crystal & symmetry & case & theory & remark & result \\
\hline
Na3Y3US8 & R-3m, no. 166 & interstitial carbon & an ML model of the study of a defect (r2SCAN+rVV10, against HSE06's band edges) & further charges may be stable & ΔHf of the defect at EF = E_VBM + Eg/2 in its most favorable growth limit 3.44 eV \\
CuCdGaS3 & Cm, no. 8 & tantalum dopant on a gallium site, in the growth that favours it most & ML-r2SCAN with HSE06 band edges & further charges may be stable & formation energy (EF = Eg/2) 1.76 eV \\
MgSr7O8 & Cm, no. 8 & vacancy on the oxygen sublattice & an ML model of the study of a defect (r2SCAN, against HSE06's band edges) & further charges may be stable & ΔHf of the defect at EF = E_VBM + Eg/2 in its most favorable growth limit -0.62 eV \\
Sb2Te3 & C2/m, no. 12 & oxygen dopant on an antimony site, in the growth that favours it most & ML-r2SCAN+rVV10 with HSE06 band edges & further charges may be stable & formation energy (EF = Eg/2) 1.24 eV \\
Ag2In2SeS3 & C2 & Sm on Ag's site, in the growth that favours it most & ML-r2SCAN+rVV10 with HSE06 band edges & further charges may be stable & formation energy (EF = Eg/2) 1.78 eV \\
C18H8N2 & P2_1/c, no. 14 & native nitrogen interstitial, in the growth that favours it most & ML-r2SCAN with HSE06 band edges & further charges may be stable & formation energy (EF = Eg/2) 2.42 eV \\
ZnGeO3 & R-3, no. 148 & chlorine dopant on an oxygen site, in the growth that favours it most & ML-r2SCAN with HSE06 band edges & further charges may be stable & formation energy (EF = Eg/2) 1.59 eV \\
AgBa2GaS4 & I-42m, no. 121 & silicon dopant on a gallium site & an ML model of the study of a defect (r2SCAN+rVV10, against HSE06's band edges) & further charges may be stable & ΔHf of the defect at EF = E_VBM + Eg/2 in its most favorable growth limit 0.56 eV \\
Ga15Sn8TaO32 & P1 & Ta on Sn's site, in the growth that favours it most & ML-r2SCAN with HSE06 band edges & further charges may be stable & formation energy (EF = Eg/2) 2.85 eV \\
MgPtF6 & R-3, no. 148 & native fluorine interstitial, in the growth that favours it most & ML-r2SCAN with HSE06 band edges & further charges may be stable & formation energy (EF = Eg/2) 2.30 eV \\
HgCdSeS & R3m, no. 160 & bromine dopant on a sulfur site, in the growth that favours it most & ML-r2SCAN+rVV10 with HSE06 band edges & further charges may be stable & formation energy (EF = Eg/2) 0.00 eV \\
GaAl2P3 & Cc, no. 9 & gallium-on-aluminum antisite defect, in the growth that favours it most & ML-r2SCAN with HSE06 band edges & further charges may be stable & formation energy (EF = Eg/2) 0.00 eV \\
YAs3S6 & P2_1/m, no. 11 & interstitial hydrogen & an ML model of the study of a defect (r2SCAN+rVV10, against HSE06's band edges) & further charges may be stable & ΔHf of the defect at EF = E_VBM + Eg/2 in its most favorable growth limit 0.91 eV \\
HfSe3 & P2_1/m, no. 11 & boron dopant on a selenium site, in the growth that favours it most & ML-r2SCAN+rVV10 with HSE06 band edges & further charges may be stable & formation energy (EF = Eg/2) 3.04 eV \\
Y2(CO3)3 & I213 & interstitial H, in the growth that favours it most & ML-r2SCAN with HSE06 band edges & further charges may be stable & formation energy (EF = Eg/2) 1.61 eV \\
Cd2SnGeP4 & I-4 & interstitial H, in the growth that favours it most & ML-r2SCAN with HSE06 band edges & further charges may be stable & formation energy (EF = Eg/2) 1.24 eV \\